Machine-learning estimates (not calculations).

Calculations on Si3Ni2BiPt5S2 (space group P63/mcm) with ML-DFT (r2SCAN) yield an imaginary dielectric function ε_2 (interband only) at 0.75 eV of 35.3.
With ML-r2SCAN+rVV10 shifted to the HSE06 gap, we obtain for PbRbF3 (space group P21/m) a refractive-index anisotropy at 589 nm of 0.054.
Calculations on Cr3CaNa4O12 (space group Ia-3) with ML-DFT (r2SCAN) yield a universal anisotropy factor A_U of 0.157.
Calculations on In2AgBAs2S2 (space group P-4m2) with ML-r2SCAN+rVV10 yield a magnetic moment of 0.000 Bohr magnetons per atom.
With ML-DFT (r2SCAN), we obtain for Ir4Tm3 (space group R-3) a second-order elastic constant C12 of 144 GPa.
Calculations on Pt4Pd2V (space group C2/m) with ML-DFT (r2SCAN) yield an E_coh of 5.39 eV per atom.
With ML-DFT (r2SCAN), we obtain for SrGa4S7 (space group Pmn21) a vibrational free energy at 200 K of 17.8 meV/atom.
With ML-r2SCAN shifted to the HSE06 gap, we obtain for Hg3Cd3H4O4F8 (space group Pnnm) a V-number of 30.3.